According to ML-DFT-r2SCAN, a (211) slab of SrNdAlHfO6 (space group No. 84) has a surface energy of 1.53 J/m². According to ML-DFT-r2SCAN, a (01-15) slab of Hf3HoFe8 (space group No. 160) has a surface energy of 2.41 J/m². At the ML-DFT-r2SCAN level, a (100) slab of LaIrSn3 (space group No. 31) shows a surface energy of 0.90 J/m². At the ML-DFT-r2SCAN level, a (10-1) slab of AlTe (aluminum monotelluride) (space group No. 14) shows a surface energy of 0.16 J/m². According to ML-DFT-r2SCAN, the (010) surface of Sr2RhHfO6 (space group C2/m) has a surface energy of 1.45 J/m². At the ML-DFT-r2SCAN level, a (31-1) slab of LiTlOs2O8 (space group No. 12) shows a surface energy of 0.19 J/m². At the ML-DFT-r2SCAN level, the (012) surface of Sr24ZrTi7V2GeO44 (space group P21/m) shows a surface energy of 0.95 J/m². According to ML-DFT-r2SCAN, a (10-12) slab of Hf3BSe2 (space group No. 194) has a surface energy of 1.68 J/m². According to ML-r2SCAN+rVV10, a (20-21) slab of Ru2InSe (space group No. 194) has a surface energy of 1.12 J/m². According to ML-DFT-PBEsol, the (0001) surface of Cu11As6 (space group P63mc) has a surface energy of 0.66 J/m². At the ML-DFT-r2SCAN level, a (10-14) slab of ordered Rb1.5Na0.5LiFeF6 (space group No. 160) shows a surface energy of 0.42 J/m². According to ML-DFT-r2SCAN, the (01-12) surface of Bi4SeS5 (space group R-3m) has a surface energy of 0.32 J/m². According to ML-DFT-r2SCAN, a (001) slab of Li4ON2 (space group No. 71) has a surface energy of 0.49 J/m². At the ML-r2SCAN+rVV10 level, a (10-11) slab of CaNi3(SnO3)4 (space group No. 155) shows a surface energy of 1.54 J/m². At the ML-DFT-r2SCAN level, a (11-22) slab of NaTaB4 (space group No. 191) shows a surface energy of 1.81 J/m². At the ML-DFT-r2SCAN level, a (10-11) slab of Ca7Mg4MnO12 (space group No. 156) shows a surface energy of 1.01 J/m². At the ML-r2SCAN+rVV10 level, the (001) surface of Ca3Bi5 (space group Fdd2) shows a surface energy of 0.52 J/m². According to ML-DFT-PBEsol, a (111) slab of LiDy2Rh (space group No. 225) has a surface energy of 1.03 J/m². At the ML-r2SCAN+rVV10 level, a (11-20) slab of Cs2RbAg3S3 (space group No. 194) shows a surface energy of 0.42 J/m². At the ML-DFT-r2SCAN level, a (100) slab of LaY2AlSn2Pd6 (space group No. 38) shows a surface energy of 1.15 J/m². At the ML-DFT-r2SCAN level, a (100) slab of ordered ZnSe0.25S0.75 (space group No. 215) shows a surface energy of 0.71 J/m². At the ML-r2SCAN+rVV10 level, the (0001) surface of HfZrPCl2 (space group P-3m1) shows a surface energy of 0.13 J/m². According to ML-r2SCAN+U, a (100) slab of CaB2O4 (calcium metaborate) (space group No. 82) has a surface energy of 0.88 J/m². At the ML-DFT-r2SCAN level, a (10-10) slab of PdPtAu (space group No. 156) shows a surface energy of 1.54 J/m². According to ML-DFT-r2SCAN, a (111) slab of BaGa2Se4 (space group No. 70) has a surface energy of 0.38 J/m². At the ML-DFT-r2SCAN level, a (001) slab of Zr2Rh2In3 (space group No. 12) shows a surface energy of 1.28 J/m². According to ML-DFT-r2SCAN, a (112) slab of PtMo (space group No. 65) has a surface energy of 2.52 J/m². At the ML-r2SCAN+U level, a (001) slab of Ba2Ni3F10 (space group No. 12) shows a surface energy of 0.60 J/m². According to ML-DFT-r2SCAN, a (001) slab of Pd6ZnAu3 (space group No. 11) has a surface energy of 1.37 J/m². At the ML-DFT-r2SCAN level, a (11-1) slab of Ti4NbC4 (space group No. 12) shows a surface energy of 2.33 J/m². According to ML-DFT-r2SCAN, a (111) slab of Sc4Pt3Sn (space group No. 123) has a surface energy of 1.21 J/m². According to ML-r2SCAN+rVV10, the (010) surface of La3Ni3Al (space group Cmcm) has a surface energy of 0.97 J/m².